Estimates for ideal, clean interfaces

Within ML-r2SCAN+rVV10, P-6m2 TaN(10-10) on I-42m Cu2CdGeSe4(001) (remark: this method failed a lab check: work of separation) is found to have an ideal work of separation of 0.6 J/m². Within ML-r2SCAN+rVV10, the cubic LaRu$_2$(100)/orthorhombic BaTiO$_3$(100) interface (remark: this method failed a lab check: work of separation) is found to have an ideal work of separation of 2.6 J/m². the CeO$_2$(110) (fluorite structure)–Bi(0001) interface was studied in ML-r2SCAN+rVV10 (remark: this method failed a lab check: a work of adhesion's change between two substrates), where its ideal work of separation equals 0.5 J/m². Within ML-r2SCAN+rVV10, the hexagonal WC(11$\bar{2}$0)/TiO$_2$(110) [P4$_2$/mnm] interface (remark: this method failed a lab check: work of separation) is found to have an ideal work of separation of 2 J/m². Within ML-r2SCAN+rVV10, the monoclinic Ni$_3$Sn$_4$(100)/rhombohedral AlF$_3$(01$\bar{1}$2) interface (remark: this method failed a lab check: work of separation) is found to have an ideal work of separation of 0.5 J/m². Fdd2 Ba3P4(010) on Cmcm CaPtO3(010) was studied in ML-r2SCAN+rVV10, where its ideal work of separation equals 2.8 J/m². the tetragonal SrS$_2$(001)/hexagonal CdS(10$\bar{1}$0) interface was studied in ML-r2SCAN+rVV10, where its ideal work of separation equals 0.7 J/m². Within ML-r2SCAN+rVV10, the cubic KCl(100)/cubic Sc$_2$O$_3$(100) interface is found to have an ideal work of separation of 0.9 J/m². Within ML-r2SCAN+rVV10, the cubic VTc(110)/cubic Ba$_3$SnO(100) interface is found to have an ideal work of separation of 2.2 J/m². Within ML-r2SCAN+rVV10, the cubic TbTe(100)/orthorhombic LaOS(201) interface (remark: this method failed a lab check: work of separation) is found to have an ideal work of separation of 1.4 J/m². the KBr(110) (rock salt structure)–Mo(110) interface was studied in ML-r2SCAN+rVV10 (remark: this method failed a lab check: a work of adhesion's change between two substrates), where its ideal work of separation equals 0.6 J/m². the tetragonal CuAu(101)/monoclinic TiO(20$\bar{1}$) interface was studied in ML-r2SCAN+rVV10, where its ideal work of separation equals 2.3 J/m². Within ML-r2SCAN+rVV10, the tetragonal HfSiO$_4$(110)/monoclinic In$_2$Ge$_2$O$_7$(110) interface is found to have an ideal work of separation of 1.8 J/m². Within ML-r2SCAN+rVV10, the cubic ZrN(100)/hexagonal Ho(10$\bar{1}$1) interface is found to have an ideal work of separation of 2.2 J/m². Within ML-r2SCAN+rVV10, the cubic Ni(100)/orthorhombic Rb$_2$PtS$_2$(013) interface (remark: this method failed a lab check: work of separation) is found to have an ideal work of separation of 1.7 J/m². Within ML-r2SCAN+rVV10, the orthorhombic SrNbO$_3$(010)/orthorhombic SrBi$_2$Ta$_2$O$_9$(100) interface (remark: this method failed a lab check: work of separation) is found to have an ideal work of separation of 3.2 J/m². the hexagonal Tb(0001)/orthorhombic CaTi$_2$O$_4$(021) interface was studied in ML-r2SCAN+rVV10, where its ideal work of separation equals 3.2 J/m². Within ML-r2SCAN+rVV10, Pm-3m PrB6(111) on F-43m ZnSe(110) (remark: this method failed a lab check: work of separation) is found to have an ideal work of separation of 0.5 J/m². Within ML-r2SCAN+rVV10, Pm-3m KMgH3(100) on P-43m Cu3NbSe4(100) is found to have an ideal work of separation of 0.7 J/m². Within ML-r2SCAN+rVV10, the trigonal Ag$_2$F(01$\bar{1}$1)/tetragonal GeO$_2$(110) interface (remark: this method failed a lab check: work of separation) is found to have an ideal work of separation of 1.8 J/m². the trigonal ThCu$_2$P$_2$(10$\bar{1}$1)/tetragonal NiF$_2$(100) interface was studied in ML-r2SCAN+rVV10, where its ideal work of separation equals 0.7 J/m². Within ML-r2SCAN+rVV10, P2/c ZnWO4(010) on P41212 TeO2(101) is found to have an ideal work of separation of 0.6 J/m². the cubic HfRu(111)/tetragonal RuO$_2$(100) interface was studied in ML-r2SCAN+rVV10, where its ideal work of separation equals 3.7 J/m². Within ML-r2SCAN+rVV10, the orthorhombic ZrSi$_2$(001)/cubic Mo(100) interface is found to have an ideal work of separation of 4.5 J/m². Within ML-r2SCAN+rVV10, Pnnm Ti2Se(010) on P2/c ZnWO4(110) (remark: this method failed a lab check: work of separation) is found to have an ideal work of separation of 2.6 J/m². Within ML-r2SCAN+rVV10, P-3m1 Ta2C(01-11) on Fm-3m NdSe(100) is found to have an ideal work of separation of 1.9 J/m². the orthorhombic TaB(010)/tetragonal InGaSb$_2$(100) [zincblende (110)] interface was studied in ML-r2SCAN+rVV10 (remark: this method failed a lab check: work of separation), where its ideal work of separation equals 3 J/m². the tetragonal ThOTe(001)/tetragonal AgGaS$_2$(101) interface was studied in ML-r2SCAN+rVV10, where its ideal work of separation equals 0.3 J/m². Within ML-r2SCAN+rVV10, P41212 SiO2(001) on Pm-3m K3AuO(110) is found to have an ideal work of separation of 1.5 J/m². Within ML-r2SCAN+rVV10, the cubic Ac(111)/monoclinic TaAs$_2$(10$\bar{1}$) interface is found to have an ideal work of separation of 2.5 J/m². the Nb-terminated NbB$_2$(0001) (aluminium diboride structure)–Cd(0001) interface was studied in ML-r2SCAN+rVV10 (remark: this method has passed no lab check, and failed one on pairs that react), where its ideal work of separation equals 3.2 J/m². Within ML-r2SCAN+rVV10, the cubic Ni(100)/cubic Fe$_4$N(100) interface is found to have an ideal work of separation of 5 J/m².